## Al6WO12 (R-3)
ML-r2SCAN results
hole mass: 3 m_e

## K2AgAs (Cmcm)
ML-r²SCAN+rVV10 results
hole mass: 3.0 m_e

## Li2Ca2IrO6 (C2/m)
ML-r2SCAN results
hole mass: 4 m_e

## SrIrF6 (C2/m)
ML-r2SCAN results
hole mass: 13 m_e

## C4F12Cl4S2Sn (P21/c)
ML-r²SCAN+rVV10 results
hole mass: 17 m_e

## P15H10ClYO (P-1)
ML-r²SCAN+rVV10 results
hole mass: 6 m_e

## C4H10N2O (P21/c)
ML-r2SCAN results
hole mass: 8 m_e

## H33C20S2N5O5 (P-1)
ML-r2SCAN results
hole mass: 14 m_e

## K2IrBr2Cl4 (C2/m)
ML-r²SCAN+rVV10 results
hole mass: 3.0 m_e

## Mg6ZrS8 (Fm-3m)
ML-r²SCAN+rVV10 results
hole mass: 1.1 m_e

## KH2P3O9 (P-1)
ML-r2SCAN results
hole mass: 17 m_e

## Pb2UO4F (C2/m)
ML-r²SCAN+rVV10 results
hole mass: 5 m_e

## Rb3Y2SbTe6 (C2/m)
ML-r²SCAN+rVV10 results
hole mass: 1.3 m_e

## Bi2In3S7 (C2/m)
ML-r²SCAN+rVV10 results
hole mass: 1.8 m_e

## Be2B6O11 (P1)
ML-r2SCAN results
hole mass: 4 m_e

## Li2Sc6ZnSi4Se19 (R3m)
ML-r²SCAN+rVV10 results
hole mass: 1.5 m_e

## NiHfF7 (P2_1)
ML-r²SCAN+rVV10 results
hole mass: 6 m_e

## K3VP3O9N (P2_13)
ML-r²SCAN+U results
hole mass: 17 m_e

## CsMo3Br3I4 (P-31c)
ML-r²SCAN+U+rVV10 results
hole mass: 8 m_e

## Ba2TeO (P4/nmm)
ML-r²SCAN+rVV10 results
hole mass: 0.9 m_e

## TaTi2Tl2Ge3Se9 (P1)
ML-r2SCAN results
hole mass: 2.8 m_e

## C7H6Cl2N2O (P21/c)
ML-r²SCAN+rVV10 results
hole mass: 7 m_e

## Ba9Sn4O17 (I-4)
ML-r2SCAN results
hole mass: 7 m_e

## MgV2CuO6 (Pc)
ML-r²SCAN+U results
hole mass: 6 m_e

## ZnLuAgS3 (C2/m)
ML-r²SCAN+rVV10 results
hole mass: 0.7 m_e

## Ba2ZrTe2S2 (I4/mmm)
ML-r²SCAN+rVV10 results
hole mass: 0.5 m_e

## AgZnBr3 (Cmc21)
ML-r²SCAN+rVV10 results
hole mass: 2.2 m_e

## As9F (P3)
ML-r²SCAN+rVV10 results
hole mass: 0.8 m_e

## CuBeCoO3 (R3m)
ML-r²SCAN+U results
hole mass: 4 m_e

## KF (Fm-3m)
ML-r²SCAN+rVV10 results
hole mass: 5 m_e

## CaB6C3 (Cc)
ML-r²SCAN+rVV10, without spin-orbit coupling, averaged at 300 K, over all directions results
mean hole mass: 0.6 mₑ

## Zn2OS (I-42d)
ML-HSE06 with spin-orbit coupling where it matters, averaged at 300 K, over all directions results
mean hole mass in HSE06: 1.1 mₑ